HfHg3Pd2O8 (C2/m) | ML-r2SCANh (remark: without LO-TO splitting) | ω_max(Γ) 718 cm⁻¹
TaNbCd2Bi2O10 (Pc) | ML-r2SCANh | ion-clamped dielectric constant 5.17
Rb2CaBr4 (I4/mmm) | ML-r2SCAN+U+rVV10 | valence-band hole effective mass 3.6 m0
Cs3AlTe3 (P21/c), Te on Al's site | ML-r2SCAN+rVV10 with HSE06 band edges (remark: further charges may be stable) | (0/+1) donor level above the valence band 0.77 eV
Nb4V3PS4 (F-43m) | ML-r2SCAN | electrical resistivity at 300 K 101 micro-ohm cm
YAl2O3N (Cmcm) | ML-PBE0 | low-frequency dielectric constant 16.7
CsUOSe2 (10-2) (P2_1/m), from the bulk band edges | ML-r2SCAN+rVV10 | E_vac − E_VBM 4.40 eV
Ba2As2Te5 (P21) | ML-r2SCAN+rVV10 | estimated band gap 0.58 eV
Si5O4Se6 (I-4) | ML-r2SCAN | valence-band hole effective mass 4.0 m0
Ba2AlSn (P2_1/m) | ML-r2SCAN | estimated band gap 0.00 eV
tin nitride (Cmmm) | ML-r2SCAN, quasi-harmonic to first order | r²SCAN orientation-averaged coefficient of linear thermal expansion at 300 K 4.9 ppm/°C
amorphous Pd0.9Mg0.1O1.16N0.5 on GaN | ML-r2SCAN with hybrid band edges (remark: a learned potential made the glass; this method failed a lab check) | conduction band lineup (insulator measured from the semiconductor) 0.27 eV
In0.1875Al0.75Ga0.0625Sb/In0.5625Ga0.4375As heterojunction on a (001) In0.5Al0.5As substrate | ML-HSE06 + SOC (remark: this method failed a lab check) | valence band lineup (first layer measured from the second layer) 0.62 eV
Te30S70 glass | ML-r2SCAN+D3 (remark: a learned potential made the glass) | estimated electronic gap not counting tail states 1.39 eV
Co (P4132), dilute Al solute | ML-r2SCAN | solution energy relative to the elemental solute -0.90 eV
ZnMo2O7 (P2_1), substitutional Pd impurity at the Zn site | an ML model of the study of a defect (r2SCAN, against HSE06's band edges) (remark: further charges may be stable) | E_f(defect) at EF = (EV + EC)/2 for the most favorable chemical potentials 0.75 eV